Neural-network predictions for real and hypothetical materials (not calculations):

film of Pd(111) on NiGe(210); ML-r²SCAN+rVV10; interfacial distance: 1.65 Å
film of TiAl(101) on ThO2(110); ML-r²SCAN+rVV10; interfacial distance: 2.10 Å
film of AgMg(110) on CaMoO4(001); ML-r²SCAN+rVV10; interfacial distance: 1.92 Å
film of Na(110) on NaTaO3(001); ML-r²SCAN+rVV10; interfacial distance: 1.37 Å
Cd(0001) on OsO2(110) (rutile structure); ML-r²SCAN+rVV10; interfacial distance: 1.70 Å
film of V(110) on ScB2(10−11); ML-r²SCAN+rVV10; interfacial distance: 1.70 Å
film of Rh(001) on Pd2Si(11−21); ML-r²SCAN+rVV10; interfacial distance: 1.62 Å
film of Al(111) on Pt-terminated PtCoO2(0001); ML-r²SCAN+rVV10; interfacial distance: 1.98 Å
film of Pt(001) on VN(001); ML-r²SCAN+rVV10; interfacial distance: 1.99 Å
film of Ga(010) on SnO2(101); ML-r²SCAN+rVV10; interfacial distance: 1.40 Å
Na(110) on SnO2(110) (rutile structure); ML-r²SCAN+rVV10; interfacial distance: 1.21 Å
film of Al3Sc(111) on NbB(111); ML-r²SCAN+rVV10; interfacial distance: 1.87 Å
film of Au(001) on Mo-terminated Mo2B(001); ML-r²SCAN+rVV10; interfacial distance: 2.15 Å
Al3Sc(111) on ZrO2(110) (polar orthorhombic hafnia structure); ML-r²SCAN+rVV10; interfacial distance: 1.77 Å
film of Bi(0001) on Mg2SiO4(100); ML-r²SCAN+rVV10; interfacial distance: 2.55 Å
Ir(111) on PtCoO2(01−12) (delafossite structure); ML-r²SCAN+rVV10; interfacial distance: 2.01 Å
film of Cu(111) on BeO(11−20); ML-r²SCAN+rVV10; interfacial distance: 2.34 Å
film of Ni(001) on TiO2-terminated BaTiO3(001); ML-r²SCAN+rVV10; interfacial distance: 1.84 Å
film of AgMg(110) on Ti-terminated Ti5Si3(0001); ML-r²SCAN+rVV10; interfacial distance: 1.68 Å
film of Ir(001) on MoSi2(001); ML-r²SCAN+rVV10; interfacial distance: 1.71 Å
film of Nb(110) on SnO2(101); ML-r²SCAN+rVV10; interfacial distance: 1.20 Å
film of Re(0001) on IrO2(100); ML-r²SCAN+rVV10; interfacial distance: 1.42 Å
Au(111) on Zr-ended CaZrO3(010) (orthorhombic perovskite structure); ML-r²SCAN+rVV10; interfacial distance: 2.33 Å
Sb(0001) on MoSi2(001) (molybdenum disilicide structure); ML-r²SCAN+rVV10; interfacial distance: 2.34 Å